# Estimates from a network trained on simulations for known or invented materials

[ML-r2SCAN with hybrid band edges] amorphous ScHoO3 on GaN (remark: a learned potential made the glass; this method failed a lab check; 4f levels left out): CBO (ScHoO3 − GaN) = 1.54 eV
[ML-r2SCAN with hybrid band edges] GaN channel with an a-Be0.8Ti0.2O1.2 dielectric (remark: a learned potential made the glass; this method failed a lab check): CBO (Be0.8Ti0.2O1.2 − GaN) = 1.57 eV
[ML-r2SCAN with hybrid band edges] InGaAs2 channel with an a-Hf0.6Sc0.4O1.8 dielectric (remark: a learned potential made the glass; this method failed a lab check): CBO (Hf0.6Sc0.4O1.8 − InGaAs2) = 2.87 eV
[ML-r2SCAN with hybrid band edges] 3C-SiC channel with an a-Mg0.6Hf0.4O1.4 dielectric (remark: a learned potential made the glass; this method failed a lab check): CBO (Mg0.6Hf0.4O1.4 − 3C-SiC) = 2.78 eV
[ML-r2SCAN with hybrid band edges] GaN channel with an a-B0.6Ti0.4O1.46N0.16 dielectric (remark: a learned potential made the glass; this method failed a lab check): CBO (B0.6Ti0.4O1.46N0.16 − GaN) = 1.46 eV
[ML-r2SCAN with hybrid band edges] GaN channel with an a-Mg0.5Ti0.5O1.71Be0.19 dielectric (remark: a learned potential made the glass; this method failed a lab check): CBO (Mg0.5Ti0.5O1.71Be0.19 − GaN) = 1.06 eV
[ML-r2SCAN with hybrid band edges] amorphous Y0.8Sr0.2O1.2N0.13 on Ge (remark: a learned potential made the glass; this method failed a lab check): CBO (Y0.8Sr0.2O1.2N0.13 − Ge) = 2.02 eV
[ML-r2SCAN with hybrid band edges] Si channel with an a-Zr0.6Zn0.4O1.6 dielectric (remark: a learned potential made the glass; this method failed a lab check): CBO (Zr0.6Zn0.4O1.6 − Si) = 1.02 eV
[ML-r2SCAN with hybrid band edges] 4H-SiC channel with an a-Zn0.6Ti0.4O1.02N0.25 dielectric (remark: a learned potential made the glass; this method failed a lab check): CBO (Zn0.6Ti0.4O1.02N0.25 − 4H-SiC) = -0.47 eV
[ML-r2SCAN with hybrid band edges] amorphous Nd0.6Zn0.4O1.3 on GaN (remark: a learned potential made the glass; this method failed a lab check; 4f levels left out): CBO (Nd0.6Zn0.4O1.3 − GaN) = 0.74 eV
[ML-r2SCAN with hybrid band edges] GaSb channel with an a-Sr0.7Si0.3O1.3 dielectric (remark: a learned potential made the glass; this method failed a lab check): CBO (Sr0.7Si0.3O1.3 − GaSb) = 2.22 eV
[ML-r2SCAN with hybrid band edges] 4H-SiC channel with an a-Hf0.9Sr0.1O1.63N0.18 dielectric (remark: a learned potential made the glass; this method failed a lab check): CBO (Hf0.9Sr0.1O1.63N0.18 − 4H-SiC) = 0.63 eV
[ML-r2SCAN with hybrid band edges] amorphous Hf0.6Si0.4O2 on Ge (remark: a learned potential made the glass; this method failed a lab check): CBO (Hf0.6Si0.4O2 − Ge) = 3.28 eV
[ML-r2SCAN with hybrid band edges] 4H-SiC channel with an a-Si0.9Ho0.1O1.95 dielectric (remark: a learned potential made the glass; this method failed a lab check; 4f levels left out): CBO (Si0.9Ho0.1O1.95 − 4H-SiC) = 2.66 eV
[ML-r2SCAN with hybrid band edges] InSb channel with an a-Ti0.6Si0.4O2 dielectric (remark: a learned potential made the glass; this method failed a lab check): CBO (Ti0.6Si0.4O2 − InSb) = 2.43 eV
[ML-r2SCAN with hybrid band edges] Ga2AsP channel with an a-Nd2O3 dielectric (remark: a learned potential made the glass; this method failed a lab check; 4f levels left out): CBO (Nd2O3 − Ga2AsP) = 1.26 eV